# Approximate values from a learned model for possibly hypothetical materials

## ZrNb4Sb2Pt [R-3m]
ML-r2SCAN results
vibrational free energy (1000 K): -406 meV/atom

## Ni2Si(001)/AlInP2(100) [zincblende (110)] interface
ML-r2SCAN+rVV10 with HSE06 band edges results
remark: this method failed a lab check
hole barrier: 1.13 eV

## intermetallic Fe2Rh5Pt [I4/mmm]
ML-r2SCAN results
states at Fermi level: 0.75 per eV per atom

## Rb3As5O9 [P31m]
ML-r2SCAN shifted to the HSE06 gap results
refractive index at 589 nm: 1.78